Values estimated by a neural network for possibly hypothetical materials (not first-principles results)

Calculations on the NbRh3/β-Ga2O3 (-201) metal-semiconductor junction with ML-r²SCAN yield an interfacial energy per unit area (γ_int) of 1.67 J m⁻². With ML-r²SCAN, we obtain for a pair of Sr_Mg and Mg_Sr antisite defects in MgSr in P4/mmm, #123 (charge: 0) an antisite pair formation energy (nearby sites) of 1.04 eV. With ML-r²SCAN, we obtain for Zr2O2F3 in C2/c, #15 an estimated electronic band gap of 0.71 eV. With ML-HSE06 on a learned potential's paths, we obtain for niobium vacancy hopping in Sr2ErNbO6 in P2_1/c, #14 (ion charge: 2, path: the easiest) a diffusion barrier of 3.04 eV. With ML-r2SCAN+U, we obtain for GdBiCuO4 in I4mm, #107 a modulus of elasticity in shear of 55 GPa. Calculations on La2AuZn2 in C2/m, #12 with ML-r²SCAN yield a Drude plasma frequency of 2.78 eV. With ML-r²SCAN, we obtain for AgAu2Sc2InO6 in C2/m, #12 an ε(0) of 11.9. With ML-r²SCAN, we obtain for Ti3Ga2Sn11O8 in P4/mmm, #123 an estimated electronic band gap of 0.00 eV. With ML-r²SCAN, we obtain for glassy 92.5ZrO2-7.5Ta2O5 (mol%) (remark: a learned potential made the glass) a dielectric constant κ (static) of 23.7. With an ML model of the study of adsorption in HSE06 (starting from r2SCAN's structures), we obtain for the Ta2ReCl (100) surface in Fm-3m, #225 a CO adsorption energy (HSE06) of -1.23 eV. With ML-RPBE, we obtain for the Sr6TeS4 (112) surface in Cmcm, #63 a RPBE adsorption energy of N of -0.10 eV. Calculations on a-Ni42Mg46P12 with ML-r²SCAN (remark: a learned potential made the glass; the modulus is about 15% above a fully relaxed glass's) yield a tensile modulus of 78 GPa. Calculations on a SrSnO3/KTa0.25Sb0.75O3 heterostructure on a (001) K0.5Ag0.5Ta0.75Sb0.25O3 substrate with an ML model of a dielectric-dependent hybrid with spin–orbit coupling (remark: this method failed a lab check) yield a valence band offset ΔE_v (positive if lower in KTa0.25Sb0.75O3) of -0.10 eV. With ML-HSE06 with spin–orbit coupling, we obtain for an In0.8125Ga0.1875As/In0.1875Al0.8125P heterostructure on a (001) InP substrate (remark: this method failed a lab check) a conduction band offset ΔE_c (positive if lower in In0.8125Ga0.1875As) of 0.56 eV. Calculations on Hf2ZrIr2CuTe3 in Amm2 with ML-r²SCAN yield a Drude plasma frequency of 2.62 eV. Calculations on Mg3Ga2Ge3O12 in Ia-3d, #230 with ML-r²SCAN yield a ΔH_f of -2.23 eV per atom. Calculations on interstitial H in LaYSe3 in Cmcm with ML-HSE06 (remark: further charges may be stable) yield a (+/0) donor level above the valence band of 1.03 eV. With ML-r²SCAN, we obtain for Rh2SnAs in P21/m a modulus of elasticity in shear of 69 GPa. Calculations on a F_i center in barium tetrafluoroborate in C2/m, #12 with ML-r2SCAN with HSE06 band edges (remark: further charges may be stable) yield a (+/0) donor level above the valence band of 1.29 eV. With ML-r2SCAN+rVV10, we obtain for Cu (111)/single-layer ZrS3 an unrelaxed W_sep of 1.50 J m⁻². Calculations on Zr_i migration in zirconium in P6_3/mmc, #194 (path: the easiest) with ML-r2SCAN on a learned potential's paths yield a diffusion barrier of 0.32 eV. Calculations on glassy 36.1Y2O3-63.9SiO2 (mol%) with ML-r²SCAN (remark: a learned potential made the glass) yield an energy of formation (E_form) of -3.40 eV per atom. Calculations on a Br_O center in YNb2O5N in Pnma, #62 (defect formation energy minimized over growth conditions) with ML-r2SCAN with HSE06 band edges (remark: further charges may be stable) yield a defect formation energy at mid-gap of 1.57 eV. With ML-r²SCAN, we obtain for Cd2SnGeAs4 in I-4, #82 an ε(0) of 17.9. Calculations on a Cl_O center in NaCo2GaO4 in I-42m, #121 with ML-DD-RSH-CAM (remark: further charges may be stable) yield a (0/−) acceptor level above the valence band of 4.35 eV. With ML-r2SCAN+rVV10, we obtain for glassy 86.4SiO2-7.4Li2O-6.2Na2O (mol%) (remark: a learned potential made the glass) a formation energy relative to the pure elements of -2.89 eV per atom. Calculations on the Yb3Ge5/diamond (111) metal-semiconductor junction with ML-r²SCAN yield an interfacial energy per unit area (γ_int) of 3.55 J m⁻². Calculations on the Cr5C (201) surface in C2/m, #12 with ML-r²SCAN yield an E_vac − E_F of 4.08 eV. With ML-r2SCAN+rVV10, we obtain for Au (001)/La2SiO5 (100) (remark: this method failed a lab check) a W_sep of 0.84 J m⁻². Calculations on Ra4TaGaO8 in Cmmm, #65 with ML-r2SCAN+U yield an effective mass (holes) of 2.66 m₀. Calculations on a pair of Cu_Ti and Ti_Cu antisite defects in CuZnTi(PO4)3 in R3c, #161 (charge: 0) with ML-r²SCAN yield an antisite pair formation energy (nearby sites) of 0.18 eV. Calculations on a film of a-Ti0.9Zr0.1O2 on single-layer MoSe2 with ML-r2SCAN with hybrid band edges (remark: a learned potential made the glass; this method failed a lab check) yield a conduction band offset ΔE_c (positive if lower in MoSe2) of 0.06 eV.